Compound & Symmetry & Case & Method & Remark & Result \\
\hline
Nb3Cu–a-HfO2 interface & - & - & ML-r²SCAN & a learned potential made the glass & unrelaxed W_sep 2.6 J/m2 \\
amorphous Ta89Se11 oxide & - & - & ML-r2SCAN with HSE06's shift & a learned potential made the glass; this method failed a lab check & predicted band gap energy by the Tauc method 4.6 eV \\
Sr4SnP4 & P-43n, No. 218 & - & ML-r2SCAN+rVV10 & - & direction-averaged phonon thermal conductivity of the isotopically pure crystal at 300 K from the Boltzmann transport equation with r2SCAN 2.7 W/mK \\
HfNi2Si2/GaAs(100) Schottky contact & - & - & ML-r2SCAN with HSE06 band edges & this method failed a lab check & electron Schottky barrier 0.7 eV \\
AlErTi2O6 & Pmc21, No. 26 & - & ML-r2SCAN+U and HSE06 & - & high-frequency dielectric constant ε∞ 4.5 \\
(1 1 2)-oriented NdFe6Ga6 surface & Immm, No. 71 & - & ML-r2SCAN+rVV10 & - & surface energy σ 1.8 J/m2 \\
ErNbN2 & Pnma & neutral N vacancy, N-rich & ML-r²SCAN & - & E_form 3.2 eV \\
Si0.125Ge0.875/ZnSe on Si0.5Ge0.5(001) & - & - & ML-HSE06 with spin–orbit coupling & this method failed a lab check & CBM of ZnSe relative to Si0.125Ge0.875 0.0 eV \\
Cr4Ti5GeO18 & P1 & - & ML-r2SCAN+U & - & predicted bandgap energy 2.0 eV \\
Pb2OsO6 & P42/mnm, No. 136 & neutral O vacancy, μ_O at the O-rich limit & ML-r²SCAN & - & E_form 2.0 eV \\
amorphous Ge37S33Te30 & - & - & ML-r2SCAN+rVV10 & a learned potential made the glass & per-atom formation energy -0.1 eV atom⁻¹ \\
TiTa–a-SiO2 interface & - & - & ML-r²SCAN & a learned potential made the glass; this method failed a lab check & Φm,eff 3.9 eV \\
a-Se-Ge-As (33 at.% Ge and 13 at.% As, balance Se) & - & - & an ML model of a learned potential & - & volumetric mass density 4.4 g/cm3 \\
PtAl2 & I41/amd, No. 141 & aluminum–platinum anti-site defect pair, charge: 0 & ML-r²SCAN & - & site-exchange energy for two neighboring atoms 2.4 eV \\
GaAs0.25Sb0.75/In0.625Al0.25Ga0.125As0.25P0.75 on InAs(001) & - & - & ML-HSE06 with spin–orbit coupling & this method failed a lab check & VBM of GaAs0.25Sb0.75 relative to In0.625Al0.25Ga0.125As0.25P0.75 0.7 eV \\
amorphous Sb19Se59Te22 & - & - & ML-HSE06 & a learned potential made the glass & predicted electronic band gap ignoring tail states 1.3 eV \\